Estimates for ideal, clean interfaces

Formula & Theory & Remark & Separation work [J/m²] \\
\hline
Imma BaAg2(011) on Fdd2 Ba3P4(100) & ML-r²SCAN+rVV10 & this method failed a lab check: work of separation & 0.95 \\